Machine-learning estimates for real and hypothetical materials (not calculations).

ML-DFT (r2SCAN) run on HfO2 with a La3Pd overlayer (remark: a learned potential made the glass) finished: unrelaxed Wad = 3.15 J/m²